# Predictions of a model fitted to DFT for materials that may not exist (not first-principles results)

* amorphous Se-Sb-Ga (45 at.% Sb and 5 at.% Ga, balance Se): ML-r2SCAN with HSE06's shift (remark: a learned potential made the glass; this method failed a lab check) predicted optical band gap Eg from the Tauc plot 0.92 eV
* amorphous Si₁₈.₄Ti₁₆.₃O₅₇.₅N₇.₈: ML-DFT-HSE06 (remark: a learned potential made the glass) predicted band gap Eg including band-tail states 3.45 eV
* junction between InAs₁₋ₓPₓ (x = 0.625) and GaAs₁₋ₓSbₓ (x = 0.5), pseudomorphic on InP(001): ML-HSE06 + SOC (remark: this method failed a lab check) valence-band offset (first layer minus the second layer) -0.57 eV
* a-SiO₂/a-HfO₂ heterostructure with a ternary oxide interlayer of 75 cation% Mg and 25 cation% Y: ML-DFT-r2SCAN (remark: a learned potential made the glass; this method failed a lab check; the HfO2 is largely crystalline) threshold voltage shift -0.366 V
* Fr₂K₃TlHAuCl₁₀ [C222]: ML-r2SCAN+rVV10 electron effective mass 3.2 mₑ
* amorphous Te-As-Ga-Se (23 at.% As, 21 at.% Ga and 19 at.% Se, balance Te): ML-DFT-r2SCAN (remark: a learned potential made the glass) static k value 18.0
* junction between ZnₓCd₁₋ₓSe (x = 0.1875) and InₓAl₁₋ₓAs (x = 0.375), pseudomorphic on In₀.₀₆₂₅Ga₀.₉₃₇₅As(001): ML-HSE06 + SOC (remark: this method failed a lab check) conduction-band offset (second layer minus the first layer) 0.90 eV
* Ge₂As₂S₇ [P1̄], Ge-on-S antisite: ML-DFT-HSE06 (remark: further charges may be stable) (-/0) CTL above the VBM 1.98 eV
* Hf₃SnO₈ (hafnium tin oxide) [P1̄], Nb dopant on a Hf site: ML-DFT-HSE06 (remark: further charges may be stable) (0/+) CTL above the VBM 3.68 eV
* Sr₄Sc₂Zn₂PdRh₃ [P4̄3m]: ML-DFT-r2SCAN Drude plasma energy ħΩ_p 3.13 eV
* monolayer PdSe2 on TaN(100): ML-r2SCAN+rVV10 with HSE06 band edges (remark: this method failed a lab check) ΦBn 0.98 eV
* niobium carbide (100)/monolayer antimonene junction: ML-r2SCAN+rVV10 unrelaxed work of separation W_sep 0.76 J m⁻²
* BaSnIn₂Se₆ (barium tin indium selenide) [P1]: ML-DFT-HSE06 predicted Eg 2.32 eV
* amorphous Si-Sc-O (cation ratio Si:Sc = 85:15): ML-DFT-r2SCAN (remark: a learned potential made the glass) predicted band gap Eg including band-tail states 4.61 eV
* NbRh on Cd2SeTe(001): ML-r2SCAN with HSE06 band edges (remark: this method failed a lab check) ΦBn 0.10 eV
* Zr4GaN2 [Cmcm]: ML-DFT-r2SCAN electron-phonon resistivity at 300 K 40.3 uOhm cm